Machine-learning estimates, not calculations

We ran surrogate HSE06 on a Be interstitial beside Fe at a Ti site in rutile TiO2 (P42/mnm) (remark: shallow levels aren't counted) and found that its location of ε(+2/+1) above the valence band edge is 0.92 eV. We ran estimated HSE06 on Zn at a Sn site next to an extra, interstitial F atom in rutile SnO2 (P42/mnm) (remark: shallow levels aren't counted) and found that its transition level above valence band (+1/0) is 0.42 eV. We ran ML-estimated HSE06 on the Ta-on-Zr substitution in the first coordination shell of one Fe atom in an interstitial position in monoclinic ZrO2 (P21/c) (remark: shallow levels aren't counted) and found that its transition level above valence band (+2/+1) is 3.41 eV. When a single W atom replacing Hf next to the Ti_Hf substitutional defect in monoclinic HfO2 (P21/c) is calculated with ML-estimated HSE06 (remark: shallow levels aren't counted), the ε(+2/+1) − E_V is 2.9 eV. When the Cl_S-Be_i pair in zinc-blende ZnS (F-43m) is calculated with estimated HSE06 (remark: shallow levels aren't counted), the ε(+3/+1) above the valence band maximum is 1.85 eV. When As on Si's site next to Na on Si's site in α-quartz SiO2 is calculated with ML-predicted HSE06 (remark: shallow levels aren't counted), the transition level above valence band (+1/0) is 1.25 eV. We ran estimated HSE06 on substitutional lithium on the molybdenum sublattice paired with a strontium atom occupying a molybdenum site in molybdenite (MoS2) (P63/mmc) (remark: shallow levels aren't counted) and found that its ε(-2/-3) above the valence band maximum is 1.28 eV. We ran ML-HSE06 on a vacancy left by a missing Ca atom immediately neighbouring a single Ti atom replacing Ca in fluorite CaF2 (remark: shallow levels aren't counted) and found that its transition level above valence band (+2/+1) is 1.02 eV. When a complex of a vacancy left by a missing Al atom and Ge on the Al sublattice at nearest-neighbour separation in theta-Al2O3 (C2/m) is calculated with ML-HSE06 (remark: shallow levels aren't counted), the E(0/-1) − E_VBM is 1.31 eV. When F on the P sublattice and Sr occupying one Ga site on neighbouring sites in cubic GaP is calculated with estimated HSE06 (remark: shallow levels aren't counted), the thermodynamic +1/0 level above the valence band is 1.27 eV. When Fe at an interstitial site adjacent to interstitial Ni in silicon is calculated with estimated HSE06 (remark: shallow levels aren't counted), the (+1/0) level measured from the valence band maximum is 0.74 eV. When the C-on-Si substitution with the In_Si substitutional defect as its nearest neighbour in orthorhombic Si2N2O is calculated with ML-predicted HSE06 (remark: shallow levels aren't counted), the thermodynamic charge transition level (+1/0) from the valence band is 0.31 eV. We ran surrogate HSE06 on the nearest-neighbour pair of a single Be atom replacing Hf and the Cu-on-Hf substitution in Hf0.5Zr0.5O2 in hafnia's polar orthorhombic form, with Hf and Zr in alternate (001) planes (remark: shallow levels aren't counted) and found that its (-2/-3) level measured from the valence band maximum is 1.85 eV. We ran ML-predicted HSE06 on Be on Si's site next to Sr on Si's site in β-Si3N4 (remark: shallow levels aren't counted) and found that its thermodynamic charge transition level (+1/0) from the valence band is 0.69 eV. When N on O's site next to interstitial C in bixbyite Sc2O3 is calculated with estimated HSE06 (remark: shallow levels aren't counted), the ε(+5/+3) referenced to the valence band edge is 0.37 eV. We ran ML-HSE06 on the first-neighbour pair formed by the V_C defect and Nb occupying one C site in 4H-SiC (P63mc) (remark: shallow levels aren't counted) and found that its transition level for +1/0 relative to the VBM is 1.85 eV. We ran surrogate HSE06 on the Te_N substitutional defect next to the B_Ga substitutional defect in wurtzite GaN (remark: shallow levels aren't counted) and found that its transition level for +2/+1 relative to the VBM is 0.35 eV. When substitutional O on the N site as a nearest neighbour of substitutional Zr on the Al site in wurtzite AlN is calculated with ML-estimated HSE06 (remark: shallow levels aren't counted), the -1/-2 level relative to the VBM is 5.32 eV. We ran estimated HSE06 on the nearest-neighbour configuration of one La atom in place of a host Ga atom and the Mn interstitial in GaSb-I (remark: shallow levels aren't counted) and found that its +1/0 charge-state transition energy above the VBM is 0.53 eV. When F in place of one O atom next to a Co atom at an interstitial site in hexagonal La2O3 (P-3m1) is calculated with surrogate HSE06 (remark: shallow levels aren't counted), the transition level above valence band (+3/+2) is 2.23 eV. We ran estimated HSE06 on F on the Ge sublattice next to Al on the Ge sublattice in diamond-cubic Ge (Fd-3m) (remark: shallow levels aren't counted) and found that its (+1/0) level measured from the valence band maximum is 0.32 eV. We ran ML-HSE06 on a complex of the As-on-O substitution and Ga on the In sublattice at nearest-neighbour separation in bixbyite In2O3 (remark: shallow levels aren't counted) and found that its ε(+3/+1) − E_V is 1.75 eV. We ran ML-HSE06 on a nearest-neighbor pair of P in place of one As atom and a Li atom occupying a Ga site in zinc-blende GaAs (remark: shallow levels aren't counted) and found that its -1/-2 ionization level above the VBM is 0.43 eV. When substitutional copper on the indium sublattice beside a beryllium atom occupying an indium site in In0.5Ga0.5As, with In and Ga in alternate (001) planes (the real alloy is mostly random) is calculated with ML-HSE06 (remark: shallow levels aren't counted), the location of ε(-1/-2) above the valence band edge is 0.28 eV.